ML-DFT-r2SCAN gives monoclinic Ti4VTe8 in C2/m, no. 12 a resistivity at 300 K of 164 μΩ cm.
ML-DFT-r2SCAN predicts that tin indium aluminum oxide glass (Sn0.48In0.36Al0.16O1.74) (remark: a learned potential made the glass) has a static dielectric constant of 14.